Wherever a method is named below, the value is a machine-learned estimate of what it would give, not a calculation or measurement. Some random noise has been added.

Method: ML-estimated HSE06; property: pair binding strength (energy by which the neutral pair lies below its separate neutral constituents); structure: the product of the Fe_i defect falling into the Hf vacancy in monoclinic HfO2; value: 9.0 eV.
In the case of a defect pair in Si with the Fe_Si substitutional defect next to substitutional Cu on the Si site (remark: all defects neutral), the pair binding energy from ML-estimated HSE06 is about 0.7 eV.
For the 1NN complex of vanadium substituting for Si with the Ru_Si substitutional defect in SiGe (remark: all defects neutral), the binding energy at the ML-estimated HSE06 level of theory is 1.0 eV.
In ML-estimated r2SCAN+rVV10, the relaxed interfacial work of separation associated with the Nb(110)/TiN(110) (rock salt structure) junction incorporating an amount of O equivalent to 1/3 ML (remark: this method has passed no lab check, and failed one on pairs that react) is about 3.05 J/m2.
For a single Sn atom replacing Si at the Si(110) face beneath a layer of V3Sn (remark: an idealized interface), the bulk-to-interface segregation energy expected from ML-estimated r2SCAN is -0.3 eV.
The ML-estimated r2SCAN prediction for the solute segregation energy (energy with the dopant at its preferred interface site less that with it in the semiconductor) of interstitial Na at the interface of Pd2B on Si(001) (remark: an idealized interface) is about -2.01 eV.
For the relaxed adhesion energy (work per area to split the interface, minimized over which surface keeps the impurity) of Cu(001) on anti-anatase-type Mo2N(001) with 4.4e14 C atoms per square centimetre trapped beneath the film (remark: this method has passed no lab check, and failed one on pairs that react), ML-estimated r2SCAN+rVV10 yields 2.2 J/m2.
ML-estimated r2SCAN+rVV10 puts the relaxed work of separation for rhenium diboride-type ReB2(10-10) coated with Au(001), with H at an areal density of 6.2 nm^-2 at the boundary (remark: this method has passed no lab check, and failed one on pairs that react) at 2.1 J/m².
For N substituting for C and In occupying one Si site side by side in SiC (P63mc), ML-estimated HSE06 gives the neutral complex binding energy as about 3.3 eV.
The entry for the Pd(001)-on-HfO2(210) (polar orthorhombic hafnia structure) interface carrying 0.56 ML of B (remark: this method failed a lab check: a work of adhesion's change between two substrates) records the ML-estimated r2SCAN+rVV10 relaxed adhesion energy (work per area to split the interface, minimized over which surface keeps the impurity) as 1.5 J/m2.
The total association energy (energy released when the vacancy and all dopants come together, all species neutral) obtained with ML-estimated HSE06 for a vacancy whose nearest neighbours include one S and one C in silicon is 3.29 eV.
With ML-estimated HSE06, the defect binding energy (pair and separate parts all uncharged, positive means bound) for As occupying one O site paired with a vacancy on the O sublattice at nearest-neighbour distance in Al2O3 (R-3c) is 3.9 eV.
